Surrogate-model predictions

When orthorhombic BaAg2 (121) on orthorhombic ZrSi2 (001) is calculated with ML-predicted r2SCAN+rVV10, the work of separation per unit area is 1.51 J m⁻².
We ran ML-predicted r2SCAN+rVV10 on hexagonal Ru (10-10) on tetragonal Ta4N5 (100) and found that its work of separation per unit area is 3.79 J m⁻².
When Pm-3m LaPd3(110) on I4/mmm In(101) is calculated with ML-predicted r2SCAN+rVV10, the work of separation per unit area is 2.76 J m⁻².
We ran ML-predicted r2SCAN+rVV10 on the CuAl2-structured Ta2Si (112)–Re (0001) interface (remark: this method has passed no lab check, and failed one on pairs that react) and found that its interface separation energy is 4.73 J m⁻².
When cubic Li (111) on cubic Al (111) is calculated with ML-predicted r2SCAN+rVV10, the work of separation per unit area is 1.44 J m⁻².
We ran ML-predicted r2SCAN+rVV10 on hexagonal Er (10-11) on orthorhombic BaGeO3 (001) (remark: this method failed a lab check: work of separation) and found that its work of separation per unit area is 1.47 J m⁻².
We ran ML-predicted r2SCAN+rVV10 on orthorhombic IrSi (101) on trigonal Nd2O3 (0001) (remark: this method failed a lab check: work of separation) and found that its work of separation per unit area is 1.45 J m⁻².
We ran ML-predicted r2SCAN+rVV10 on cubic LaCd (100) on tetragonal Ca4Bi2O (001) (remark: this method failed a lab check: work of separation) and found that its work of separation per unit area is 0.88 J m⁻².
When cubic NiSi2 (111) on tetragonal CuPN2 (110) is calculated with ML-predicted r2SCAN+rVV10 (remark: this method failed a lab check: work of separation), the work of separation per unit area is 2.13 J m⁻².
We ran ML-predicted r2SCAN+rVV10 on hexagonal MgB2 (10-11) on cubic SrS (100) (remark: this method failed a lab check: work of separation) and found that its work of separation per unit area is 0.68 J m⁻².
We ran ML-predicted r2SCAN+rVV10 on cubic Ti3InN (111) on tetragonal TiAlN2 (110) [rock salt (100)] and found that its work of separation per unit area is 2.48 J m⁻².
We ran ML-predicted r2SCAN+rVV10 on cubic Pt (100) on rhombohedral KBrO3 (11-20) (remark: this method failed a lab check: work of separation) and found that its work of separation per unit area is 0.74 J m⁻².
When tetragonal CoSn2 (100) on tetragonal Cu2ZnGeSe4 (101) is calculated with ML-predicted r2SCAN+rVV10 (remark: this method failed a lab check: work of separation), the work of separation per unit area is 1.05 J m⁻².
We ran ML-predicted r2SCAN+rVV10 on Pnnm FeSe2(010) on P3121 AlPO4(10-10) and found that its work of separation per unit area is 0.69 J m⁻².
When Pnma IrGe(001) on Cmcm NiB(110) is calculated with ML-predicted r2SCAN+rVV10, the work of separation per unit area is 3.05 J m⁻².
We ran ML-predicted r2SCAN+rVV10 on Pm-3m HfRu(110) on R-3m NaRhO2(10-14) (remark: this method failed a lab check: work of separation) and found that its work of separation per unit area is 3.09 J m⁻².
We ran ML-predicted r2SCAN+rVV10 on rhombohedral TlSbTe2 (0001) on rhombohedral NaYS2 (0001) and found that its work of separation per unit area is 0.55 J m⁻².
We ran ML-predicted r2SCAN+rVV10 on tetragonal Pd4Se (001) on tetragonal Cu2WS4 (001) (remark: this method failed a lab check: work of separation) and found that its work of separation per unit area is 1.41 J m⁻².
We ran ML-predicted r2SCAN+rVV10 on monoclinic NbTe2 (20-1) on trigonal Ta2C (0001) and found that its work of separation per unit area is 1.97 J m⁻².
We ran ML-predicted r2SCAN+rVV10 on cubic TbMg (110) on hexagonal BaAg5 (11-21) and found that its work of separation per unit area is 1.76 J m⁻².
We ran ML-predicted r2SCAN+rVV10 on cubic Pd (100) on tetragonal Cu2CdGeTe4 (103) (remark: this method failed a lab check: work of separation) and found that its work of separation per unit area is 2.61 J m⁻².
When orthorhombic BaPd (010) on cubic LiF (100) is calculated with ML-predicted r2SCAN+rVV10 (remark: this method failed a lab check: work of separation), the work of separation per unit area is 0.37 J m⁻².
We ran ML-predicted r2SCAN+rVV10 on P4/mmm NbRu(110) on R-3m RbHoS2(10-11) (remark: this method failed a lab check: work of separation) and found that its work of separation per unit area is 1.29 J m⁻².
When P63/mmc WB2(0001) on P63/m Si3N4(10-10) is calculated with ML-predicted r2SCAN+rVV10 (remark: this method failed a lab check: work of separation), the work of separation per unit area is 3.84 J m⁻².